| Compound | Symmetry | System | Method | Isotope-pure κph at room temperature, averaged over directions (BTE, r2SCAN) [W/(m·K)] |
|---|---|---|---|---|
| Zn₄Se₃S | Pmn2₁, no. 31 | temperature: 300 | ML-r²SCAN | 16.1 |